Estimated by a model fitted to DFT

| compound | theory | work of separation (WoS) [J m⁻²] |
|---|---|---|
| 4H SiC(0001)A on orthorhombic MgB$_{7}$(001) | ML-r2SCAN+rVV10 | 3.53 |
| hexagonal Sr(10$\bar{1}$0) on CsCl-type NdCd(100) | ML-r2SCAN+rVV10 | 1.45 |